SnPdSb [P-62c] by ML-DFT (r2SCAN) → reflectivity at 650 nm 65.3 %
VFeSi6 [P4/mmm, tetragonal] by ML-DFT (r2SCAN) → universal anisotropy index A^U 0.210